Ni8RuTe8 (Fm-3m, no. 225) was studied in ML-r2SCAN meta-GGA, where its wavelength of the dip in reflectivity equals 455 nm.

Within ML-r2SCAN meta-GGA, Ta3Ti4Au (Pmmm) is found to have a density of states at the Fermi level with spin-orbit coupling of 1.15 per eV per atom.

Within ML-r2SCAN meta-GGA, Y3Ti3Al2Ga13Fe5Cu (Amm2, no. 38) is found to have a cell volume per atom of 16.0 A^3/atom.

Na2PtCuSn2 (P21/m, no. 11) was studied in ML-r2SCAN meta-GGA, where its ω_p,max equals 4.92 eV.

BaSrMg2Sb2O (I4mm, no. 107) was studied in ML-r2SCAN+rVV10, where its elastic modulus c44 equals 27.6 GPa.

Ti2CuSnPb12O23 (Amm2, no. 38) was studied in ML-r2SCAN meta-GGA, where its reflectivity below the band gap equals 0.179.

Cu2InAlSeS3 (P1, no. 1) was studied in ML-r2SCAN+rVV10 and r2SCAN, where its polaronic binding energy of a hole equals 25.2 meV.

triclinic CaGe2O5 was studied in ML-r2SCAN meta-GGA, where its density of states effective mass of holes equals 6.1 m_e.

Within ML-r2SCAN meta-GGA, CoTi2Zn (P4/mmm) is found to have a P-wave velocity V_P of 5.96 km/s.

Within ML-PBEsol+U, Fe2S3 (ferric sulfide) (P-43m, no. 215) is found to have a reflectivity below the band gap of 0.268.

Co16Ru47Ga (Cm) was studied in ML-r2SCAN meta-GGA, where its estimated SOC-corrected band gap equals 0.00 eV.

Cs3MnO3 (P-1, no. 2) was studied in ML-r2SCAN shifted to the HSE06 gap, where its estimated energy difference ΔE (absorption onset minus band gap) equals 0.101 eV.

Within ML-r2SCAN meta-GGA, Mn4AuZnO2 (Amm2, no. 38) is found to have a ρλ of 29.8 ×10⁻¹⁶ Ω m².

Ti2C2Pd2InAl (P-4m2, no. 115) was studied in ML-r2SCAN meta-GGA, where its minimum unscreened plasma frequency equals 2.72 eV.

Within ML-r2SCAN+rVV10, Na2LiNd3O6 (Pbcn, no. 60) is found to have a largest frequency gap in the phonon band structure of 9 cm^-1.

TiPtIrIn (F-43m, no. 216) was studied in ML-r2SCAN meta-GGA, where its unscreened intraband plasma energy equals 3.82 eV.

Within ML-r2SCAN meta-GGA, CuAu6Ga2 (C2/m, no. 12) is found to have a reflectance at a wavelength of 650 nm of 77.5 %.

Within ML-r2SCAN meta-GGA, HoZn3 (Pnma, no. 62) (remark: probably metallic, and in good metals electrons carry most of the heat) is found to have a minimum lattice thermal conductivity κ_min of 0.725 W/(m·K).

Within ML-r2SCAN meta-GGA, SrIrPtGa2 (P4/mmm, no. 123) is found to have a Fermi velocity v_F (rms) of 6.44 ×10⁵ m/s.

monoclinic NbAs2(10-1) with a hexagonal Ta3AlC2(0001) overlayer was studied in ML-r2SCAN+rVV10, where its minimum distance across the interface d_min equals 2.49 angstrom.

Within ML-r2SCAN meta-GGA, BaLi4Zr2Cu9Si (I4/mmm) is found to have a product of resistivity and electron mean free path along the least favourable axis of 57 ×10⁻¹⁶ Ω m².

NiGa2 (Im-3m, no. 229) was studied in ML-r2SCAN meta-GGA, where its DOS at E_F equals 0.360 per eV per atom.

Within ML-r2SCAN meta-GGA, Sc5ZrZn6 (Cmmm, no. 65) is found to have a CIE 1976 lightness of 76.0.

ZrTi3Te3CO12 (Pnma, no. 62) was studied in ML-r2SCAN meta-GGA, where its maximum polar LO phonon wavenumber equals 1347 cm^-1.

Within ML-r2SCAN meta-GGA, Hf4Pt3 (I4/mmm, no. 139) is found to have an average elastic wave velocity v_m of 2.22 km/s.

Pd(NH2)Cl (Pmma) (at 300 K) was studied in ML-r2SCAN+rVV10, where its median phonon scattering time for heat-carrying modes equals 6.2 ps.

Within ML-r2SCAN+rVV10 shifted to the HSE06 gap, TiPtPbSe5 (P21, no. 4) is found to have a lowest photon energy with direct absorption coefficient α_dir ≥ 10 μm⁻¹ of 1.54 eV.

V4WRu (F-43m) was studied in ML-r2SCAN meta-GGA, where its lowest-energy plasmon equals 11.2 eV.

Within ML-r2SCAN meta-GGA, W3Bi (Pm-3n, no. 223) is found to have a bulk modulus (K) of 208 GPa.

MoIrPt (Imm2, no. 44) was studied in ML-r2SCAN meta-GGA, where its imaginary part of the interband dielectric function at 3 eV equals 31.2.

B8H18Cl2Cu2Si2 (P21/c, no. 14) was studied in ML-r2SCAN+rVV10 shifted to the HSE06 gap, where its lowest photon energy with direct absorption coefficient α_dir ≥ 1 μm⁻¹ equals 5.09 eV.

FeCoAl3 (P3m1, no. 156) was studied in ML-r2SCAN meta-GGA, where its imaginary part of the interband dielectric function at 3 eV equals 11.1.